Estimates, from a fitted model

Columns: ML-estimated formation enthalpy [eV per atom]; ML-estimated volume per atom [Å³]
Fe$_{2.1}$Rh$_{0.9}$O$_4$ is -1.44 10.63
Co$_5$Cd$_6$O$_{15}$ is -1.19 11.13
Ag2ScSb is -0.47 19.93
I3CBr is 0.24 36.6
TiNi$_2$ is -0.37 12.41
LiTl3Co6S9 is -0.54 19.29
Br$_2$O is -0.01 25.0
Na$_6$AgNO$_6$ is -1.26 13.67
SnW is 0.15 19.20
K4CdBr6 [R-3c] is -1.80 32.9
K$_2$SiCl$_6$ [Fm$\bar{3}$m] is -1.82 25.7
Cu8GeTe6 is -0.14 21.8
CaGa$_2$Bi$_2$Se$_7$ is -0.76 26.9
Tl(AgTe)$_2$ is -0.16 27.3
As$_3$Pt$_2$ is -0.39 17.83
BaSb is -1.13 41.2
P$_5$Rh is -0.48 16.31
LaZn3 is -0.36 20.6
Rh$_{24}$Ta$_{12}$ is -0.55 14.86
CsZr$_2$ is 0.11 38.1
PTl2 is 0.00 26.4
CsRbI2 is -1.77 48.2
MnMo$_4$O$_{12}$ is -1.99 14.55
Fe$_{5.94}$Ni$_{0.06}$N$_{5.4}$ is -0.22 9.80
Cr3As is -0.25 12.91
ZnSiSn2O7 is -2.22 11.90
CdAgP is -0.11 19.31
Ba$_3$O$_4$ is -2.59 19.54
OsFe$_3$ [P4$_2$/mnm] is 0.06 12.42
Ti$_2$Pd$_3$Si is -0.72 14.90
Sr$_3$In$_{13}$Si$_2$Mo$_2$ is -0.25 24.3
Br$_2$CuK$_2$O$_7$ is -0.72 16.87